Machine-learning estimates, not calculations

* TaTe₂(201̄) (C2/m) grown on PdF₄(100) (Fdd2): ML-estimated r²SCAN+rVV10 (remark: this method failed a lab check: work of separation) work of separation 1.1 J/m²
* TiSe(101̄0) (P6₃/mmc) grown on Ac(111) (Fm3̄m): ML-estimated r²SCAN+rVV10 work of separation 1.6 J/m²
* Si₃N₄(0001) (α-silicon nitride type)/Ag(001) interface: ML-estimated r²SCAN+rVV10 (remark: this method failed its lab check) work of separation 1 J/m²
* K₃As(0001) (P6₃/mmc) grown on SnWO₄(010) (Pnna): ML-estimated r²SCAN+rVV10 work of separation 1.2 J/m²
* I4/mmm MoSi2(101) on R-3m KErTe2(10-14): ML-estimated r²SCAN+rVV10 (remark: this method failed a lab check: work of separation) work of separation 1 J/m²
* anti-rutile-structured Ti₂N(110)/Re(0001) interface: ML-estimated r²SCAN+rVV10 (remark: this method has passed no lab check, and failed one on pairs that react) work of separation 3.8 J/m²
* Nb₅Te₄(110) (I4/m) grown on RbN₃(112) (I4/mcm): ML-estimated r²SCAN+rVV10 (remark: this method failed a lab check: work of separation) work of separation 0.4 J/m²
* ScSi(001) (Cmcm) grown on Gd₂BiO₂(001) (I4/mmm): ML-estimated r²SCAN+rVV10 work of separation 1.8 J/m²
* Ti₅Si₃(0001) (P6₃/mcm) grown on Mo(111) (Im3̄m): ML-estimated r²SCAN+rVV10 work of separation 5.1 J/m²
* TaIrTe₄(001) (Pmn2₁) grown on YSi₂(101̄0) (P6/mmm): ML-estimated r²SCAN+rVV10 work of separation 0.5 J/m²
* Hf(101̄0) (P6₃/mmc) grown on YbIn(100) (Pm3̄m): ML-estimated r²SCAN+rVV10 work of separation 2.8 J/m²
* InSe(0001) (P6̄m2) grown on PbTiO₃(100) (P4mm): ML-estimated r²SCAN+rVV10 work of separation 0.3 J/m²